Machine-learning estimates, not calculations

According to surrogate r2SCAN+rVV10, TiW (110) (Fd-3m) [bcc (110)] on a BaHCl (001) (P4/nmm) substrate (remark: this method failed a lab check: work of separation) has a work of separation of 0.69 J/m².